Machine-learning estimates, not calculations

alpha-aluminium oxide (R-3c, rhombohedral), complex of iron at an interstitial site and a niobium atom occupying an aluminum lattice site; ML-predicted HSE06; pairing energy for (Nb_Al-Fe_i) (q = +5) formed from Nb_Al (q = +2) + Fe_i (q = +3) (positive = bound): -1.96 eV
SiC (P63mc), Mn migration by the interstitial mechanism, 4H, charge 0; ML-r²SCAN; migration barrier: 2.29 eV
baddeleyite-type hafnium dioxide, complex of cobalt at an interstitial site and a strontium atom occupying a hafnium lattice site; ML-predicted HSE06; pairing energy for (Sr_Hf-Co_i) (q = -1) formed from Sr_Hf (q = -2) + Co_i (q = +1) (positive = bound): 0.82 eV